{"compound": "KBiAs2S6(10-1)", "space_group": "P2_1", "system": "from the bulk band edges", "method": "ML-HSE06", "IP [eV]": 6.15}
{"compound": "NaYMgF6", "space_group": "P3", "system": "(01-11) surface, from the bulk band edges", "method": "ML-HSE06", "IP [eV]": 10.72}
{"compound": "Ca3AsSb(100)", "space_group": "C2/m", "system": "from the bulk band edges", "method": "ML-HSE06", "IP [eV]": 3.38}
{"compound": "Zr3Hg2Mo4W6O38", "space_group": "P-1", "system": "(1-12) surface, from the bulk band edges", "method": "ML-HSE06", "IP [eV]": 8.98}